Estimated by a model fitted to DFT

surrogate HSE06 run on α-quartz SiO2 (P3221), C on O's site next to interstitial Fe finished: binding energy of the complex formed via C_O(0) + Fe_i(0) → C_O–Fe_i(0) = 2.74 eV
ML-predicted HSE06 run on m-HfO2, substitutional Re on the Hf site with Ti at a site normally held by Hf as its nearest neighbour finished: equilibrium binding energy at the conduction band's bottom = -0.71 eV
estimated HSE06 run on wurtzite GaN, C substituting for N paired with a C interstitial finished: binding energy of the +1 complex = 2.91 eV
estimated HSE06 run on 2H-AlN, Ba on Al's site next to Cl on N's site finished: charge-conserving binding energy for Ba_Al(+1) + Cl_N(+2) → Ba_Al–Cl_N(+3) = -0.05 eV
ML-HSE06 run on bixbyite Y2O3, substitutional Zn on the Y site adjacent to the As_O substitutional defect finished: binding energy for As_O(+2) + Zn_Y(-1) → As_O–Zn_Y(+1) = 2.4 eV
surrogate HSE06 run on β-Ga2O3, In replacing a Ga atom next to substitutional P on the O sublattice finished: binding energy (positive if they attract) (In_Ga(0) + P_O(+3) → In_Ga–P_O(+3)) = -0.07 eV
ML-estimated HSE06 run on HfZrO4 (Pc), nearest-neighbor pair of a missing Hf atom and Ag substituting for Zr, an ordered alloy finished: neutral complex dissociation energy = 1.25 eV
ML-predicted HSE06 run on rutile GeO2, chlorine substituting for oxygen next to interstitial carbon finished: pair binding energy for a Fermi level at mid-gap = -0.65 eV
ML-estimated HSE06 run on β-Si3N4, 1NN complex of the La-on-Si substitution with Ge occupying one Si site finished: E_B (neutral) = 0.12 eV
surrogate HSE06 run on diamond cubic Si (Fd-3m), complex of Pd at a site normally held by Si and Ga on the Si sublattice at nearest-neighbour separation finished: binding energy (attraction positive) for Ga_Si(-1) + Pd_Si(+1) → Ga_Si–Pd_Si(0) = 0.8 eV
surrogate HSE06 run on cubic ZnSe, Ge replacing a Zn atom next to a Mn_Zn substitution finished: pair binding energy (Ge_Zn(+2) + Mn_Zn(0) → Ge_Zn–Mn_Zn(+2)) = 0.17 eV
ML-predicted HSE06 run on α-Al2O3, Sb-on-Al substitution adjacent to the La_Al substitutional defect finished: binding energy (attraction positive) for La_Al(0) + Sb_Al(-2) → La_Al–Sb_Al(-2) = 0.64 eV
ML-predicted HSE06 run on germanium, Bi on Ge's site next to a vacancy of Ge finished: binding energy (positive if they attract) (Bi_Ge(+1) + v_Ge(-1) → Bi_Ge–v_Ge(0)) = 1.33 eV
estimated HSE06 run on 4H-SiC, nearest-neighbor pair of an extra, interstitial Ni atom and Cl in place of one Si atom finished: energy released by the reaction Cl_Si(-1) + Ni_i(-1) → Cl_Si–Ni_i(-2) = 1.62 eV
ML-estimated HSE06 run on Cu2O (Pn-3m), V_O-Li_i pair finished: binding energy of the complex formed via v_O(0) + Li_i(+1) → v_O–Li_i(+1) = 0.24 eV
estimated HSE06 run on zinc-blende InP, nearest-neighbor pair of substitutional K on the In sublattice and Cl at a P site finished: complex binding energy with E_F at the valence band's top = 1.07 eV
estimated HSE06 run on bixbyite In2O3 (Ia-3), Be substituting for In immediately neighbouring C substituting for O finished: pair binding energy at total charge +3 = 3.05 eV
ML-predicted HSE06 run on zinc-blende AlAs, Fe on the Al sublattice in the first coordination shell of one Mn atom in an interstitial position finished: equilibrium binding energy at the valence band's top = 0.45 eV
ML-predicted HSE06 run on rock-salt MgO, interstitial Cr atom and one I atom in place of a host O atom on neighbouring sites finished: binding energy for all-neutral constituents = 0.71 eV
ML-HSE06 run on zincite (ZnO), one Ag atom in place of a host Zn atom with Cu substituting for Zn as its nearest neighbour finished: binding energy (attraction positive) for Ag_Zn(-1) + Cu_Zn(0) → Ag_Zn–Cu_Zn(-1) = 0.19 eV
ML-predicted HSE06 run on C (Fd-3m), B on C's site next to Si on C's site finished: pair binding energy for a Fermi level at mid-gap = -1.37 eV
ML-HSE06 run on cubic Sc2O3 (Ia-3), first-neighbour pair formed by the Y-on-Sc substitution and the Li interstitial finished: neutral binding energy = 0.11 eV
ML-predicted HSE06 run on CaF2 (Fm-3m), Cu_Ca-N_F pair finished: binding energy for Cu_Ca(0) + N_F(+2) → Cu_Ca–N_F(+2) = 2.3 eV
estimated HSE06 run on zinc-blende GaAs (F-43m), Ti-on-Ga substitution directly beside C substituting for As finished: binding energy for all-neutral constituents = 1.05 eV